Estimates from a network trained on simulations for materials that may not exist (not calculations)

Task: estimate the ML-r2SCAN+U result for Cu₃Nb₇O₁₉ (R3̄c).
Answer: mh 6.4 m0

Task: estimate the ML-r2SCAN result for amorphous SiO2/HfO2 with an oxide layer of 75% Nb and 25% V (remark: a learned potential made the glass; this method failed a lab check; the HfO2 is largely crystalline).
Answer: shift in threshold voltage -0.276 V

Task: estimate the ML-r2SCAN with HSE06 band edges result for Ti₂Cu₃ on InGaAs₂ (110) (remark: this method failed a lab check).
Answer: barrier height ΦBn -0.20 eV

Task: estimate the ML-HSE06 result for amorphous Sb89Al11 oxide (remark: a learned potential made the glass).
Answer: predicted electronic band gap taking tail states into account 3.49 eV

Task: estimate the ML-r2SCAN result for YSc₃Ni₈ (P3m1).
Answer: predicted energy gap 0.00 eV

Task: estimate the ML-r2SCAN+U result for BaCo₂(AsO₄)₂ (barium cobalt arsenate) (P1̄).
Answer: formation energy from the elements -1.82 eV/atom

Task: estimate the ML-HSE06 result for the sodium self-interstitial in ordered NaTa₀.₅Nb₀.₅WN₄ (I4̄) (remark: further charges may be stable).
Answer: (+1/0) defect level above the top of the valence band 2.34 eV

Q: What does ML-r2SCAN give for crystalline Zr3Sr on amorphous Al2O3 (remark: a learned potential made the glass; this method failed a lab check)?
A: The effective workfunction Φ_eff is 3.27 eV.

Task: estimate the ML-r2SCAN+D4 result for ZnSi2 (P63/mmc).
Answer: predicted energy gap 0.00 eV

Task: estimate the ML-r2SCAN+U result for TiMn₄Sn₃O₁₂ (C2/c).
Answer: predicted energy gap 1.32 eV

Q: What does ML-r2SCAN give for the (11-20) surface of HgCuO2 (R-3m) (from the bulk band edges)?
A: The IP is 5.31 eV.

Task: estimate the ML-r2SCAN result for HfTaBe₂Cr₂ (Amm2).
Answer: free-carrier plasma frequency 1.78 eV